Surrogate-model predictions

| Compound | Space group | System | Theory | Remark | Result |
|---|---|---|---|---|---|
| 4H-SiC | P63mc | complex of the Ga-on-C substitution and a single O atom replacing C at nearest-neighbour separation | ML-predicted HSE06 | - | binding energy (Fermi level at the valence band's top) -0.08 eV |
| hafnon, HfSiO4 | - | Zr_Hf-H_i complex | ML-HSE06 | - | equilibrium binding energy at mid-gap 0 eV |
| wurtzite ZnO | - | P on O's site next to interstitial H | ML-estimated HSE06 | - | binding energy of the +4 complex -0.76 eV |
| C | Fd-3m | Ge on C's site next to interstitial Cr | surrogate HSE06 | shallow levels aren't counted | transition level above valence band (+1/0) 3.57 eV |
| zinc-blende GaAs | - | Cu_Ga-Be_i pair | ML-estimated HSE06 | - | defect-pair binding energy for Cu_Ga(-2) + Be_i(+2) → Cu_Ga–Be_i(0) 1.89 eV |
| CaF2 | Fm-3m | vacancy-mediated S diffusion, fluorite-type, on F's site, paired with a vacancy of F, charge 0 | ML-predicted HSE06 | - | hopping barrier for long-range diffusion 1.71 eV |
| rutile GeO2 | - | Li_Ge-V_O pair | ML-predicted HSE06 | - | defect-pair binding energy for Li_Ge(-2) + v_O(+2) → Li_Ge–v_O(0) 2.79 eV |
| bixbyite Y2O3 | - | interstitial nitrogen beside interstitial copper | ML-estimated HSE06 | - | binding energy of the pair in charge state 0 0.87 eV |
| rhombohedral LaAlO3 | - | substitutional Zn on the Al site and the C_La substitutional defect on neighbouring sites | estimated HSE06 | - | fixed-charge binding energy for C_La(-3) + Zn_Al(-1) → C_La–Zn_Al(-4) 0.06 eV |
| α-Al2O3 | - | Ba on Al's site next to Si on Al's site | ML-predicted HSE06 | shallow levels aren't counted | -2/-4 level, VBM-referenced 7.99 eV |
| ceria (CeO2) | Fm-3m | N_O-N_i complex | ML-predicted HSE06 | shallow levels aren't counted | depth of the +2/0 level below the CBM 1.51 eV |
| monoclinic HfO2 | - | nearest-neighbor pair of Sr substituting for Hf and P substituting for Hf | ML-estimated HSE06 | shallow levels aren't counted | transition level for -1/-3 relative to the VBM 4.56 eV |
| monoclinic ZrO2 | - | Ga on Zr's site next to a vacancy of Zr | ML-HSE06 | shallow levels aren't counted | transition level above valence band (-1/-3) 2.08 eV |
| wurtzite GaN | - | Te_N-Zn_Ga complex | ML-predicted HSE06 | shallow levels aren't counted | ε(+2/+1) above the valence band maximum 0.32 eV |
| wurtzite AlN | - | Ge substituting for Al beside As at an Al site | ML-estimated HSE06 | - | binding energy of the pair in charge state -3 0.3 eV |
| β-Ga2O3 | - | C replacing an O atom paired with Na in place of one Ga atom | surrogate HSE06 | shallow levels aren't counted | +4/+2 thermodynamic level (from VBM) 2.31 eV |